Machine-learning estimates, not calculations

surrogate r2SCAN+rVV10 run on orthorhombic Ba₅Sb₄(100) covered by cubic Al(100) (remark: this method failed a lab check: work of separation) finished: work of separation = 1.2 J/m²
surrogate r2SCAN+rVV10 run on cubic ZrRh₃(100) covered by cubic Ti₂C(100) finished: work of separation = 4.4 J/m²
surrogate r2SCAN+rVV10 run on Pm-3m PrHg(110) on I-42d CuInS2(110) (remark: this method failed a lab check: work of separation) finished: work of separation = 1.9 J/m²
surrogate r2SCAN+rVV10 run on Fm-3m Co2MnAl(110) on Im-3m Na(110) finished: work of separation = 1.3 J/m²